Machine-learning estimates, not calculations

{"formula": "GeAsSe(001) (Pnna) covered by TbMg(100) (Pm3̄m)", "xc": "ML-estimated r2SCAN+rVV10", "remark": "this method failed a lab check: work of separation", "work of separation [J/m²]": 2.71}